Surrogate-model predictions

monoclinic ZrO2 (space group P21/c), complex of rhenium replacing a zirconium atom and a Ni_i interstitial
functional: surrogate HSE06
fixed-charge binding energy for Re_Zr(+1) + Ni_i(0) → Re_Zr–Ni_i(+1): 0.52 eV

anatase TiO2, nearest-neighbour pair of W occupying one Ti site and interstitial Fe
functional: ML-predicted HSE06
energy lowering upon pairing, W_Ti(+2) + Fe_i(+3) → W_Ti–Fe_i(+5): -0.61 eV

silicon, H_i-Si_i pair
functional: surrogate HSE06
binding energy in the neutral charge state: 2.33 eV

GaAs (space group F-43m), Ba hopping via vacancies, zinc-blende, on Ga's site, paired with a vacancy of Ga, charge -4
functional: surrogate HSE06
long-range migration barrier: 2.5 eV

monoclinic HfO2 (space group P21/c), In substituting for Hf in the first coordination shell of Nb occupying one Hf site
functional: ML-HSE06
charge-conserving binding energy for In_Hf(-1) + Nb_Hf(0) → In_Hf–Nb_Hf(-1): 0.07 eV

InGaZnO4 (space group P2/m), W on In's site next to interstitial K, an ordered alloy
functional: ML-predicted HSE06
binding energy (positive if they attract) (W_In(+3) + K_i(+1) → W_In–K_i(+4)): -0.88 eV

cubic In2O3, first-neighbour pair formed by substitutional Ge on the In site and the Sc_In substitutional defect
functional: ML-predicted HSE06
remark: shallow levels aren't counted
thermodynamic +2/+1 level above the valence band: 0.24 eV

ZrSiO4 (space group I41/amd), interstitial nickel diffusion, zircon-type, charge +3
functional: surrogate r2SCAN
kinetic barrier to long-range diffusion: 0.6 eV

wurtzite AlN (space group P63mc), P on Al's site next to Sb on Al's site
functional: surrogate HSE06
fixed-charge binding energy for P_Al(0) + Sb_Al(0) → P_Al–Sb_Al(0): 1.23 eV

bulk 2H-WS2, hydrogen interstitial beside zinc replacing a tungsten atom
functional: ML-predicted HSE06
remark: shallow levels aren't counted
-1/-2 level relative to the VBM: 1.14 eV

BAs, +2 state of Be interstitial, zinc-blende
functional: estimated r2SCAN
kinetic barrier to long-range diffusion: 1.05 eV

Hf0.5Zr0.5O2 in hafnia's polar orthorhombic form, with Hf and Zr in alternate (001) planes, Al occupying one Zr site next to one Ca atom in place of a host Zr atom
functional: estimated HSE06
binding energy (positive if they attract) (Fermi level at mid-gap): -0.06 eV

cubic BN, Nb substituting for B next to Ga at a site normally held by B
functional: ML-estimated HSE06
binding energy (positive if they attract) (Ga_B(0) + Nb_B(+1) → Ga_B–Nb_B(+1)): 0.2 eV

monoclinic Ga2O3, P on Ga's site next to interstitial Be
functional: estimated HSE06
remark: shallow levels aren't counted
charge transition level (+2/0) below the conduction band minimum: 0.2 eV

4H-SiC (space group P63mc), interstitial K atom with an interstitial O atom as its nearest neighbour
functional: estimated HSE06
neutral-state association energy: 0.73 eV

β-Si3N4, mobile interstitial O, q = +2
functional: ML-predicted r2SCAN
migration barrier: 1.35 eV

zinc-blende AlAs (space group F-43m), B on Al's site next to Re on Al's site
functional: surrogate HSE06
binding energy (positive if they attract) (B_Al(0) + Re_Al(-1) → B_Al–Re_Al(-1)): 0.1 eV

zinc-blende ZnSe, interstitial O atom and Ca substituting for Zn side by side
functional: ML-predicted HSE06
pair binding energy (Ca_Zn(0) + O_i(+1) → Ca_Zn–O_i(+1)): 0.31 eV

diamond, As on C's site next to interstitial O
functional: estimated HSE06
remark: shallow levels aren't counted
transition level above valence band (+1/-1): 2.69 eV

wurtzite ZnO, complex of a N_O substitution and interstitial Cl
functional: ML-estimated HSE06
remark: shallow levels aren't counted
+3/+1 level relative to the VBM: 0.06 eV

alpha-quartz GeO2 (space group P3121), Ni_i defect and the O vacancy on neighbouring sites
functional: surrogate HSE06
remark: shallow levels aren't counted
ε(+3/+2) measured down from the conduction band edge: 4.7 eV

rutile SnO2, In on Sn's site next to S on O's site
functional: estimated HSE06
binding energy when E_F lies at the conduction band's bottom: 0.24 eV

α-quartz SiO2 (space group P3221), complex of an extra, interstitial nitrogen atom and a Na_i interstitial
functional: ML-HSE06
binding energy of the complex formed via N_i(0) + Na_i(+1) → N_i–Na_i(+1): 0.41 eV

orthorhombic Si2N2O, 1NN complex of Na at an interstitial site with H at an interstitial site
functional: surrogate HSE06
remark: shallow levels aren't counted
0/-2 level relative to the VBM: 6.22 eV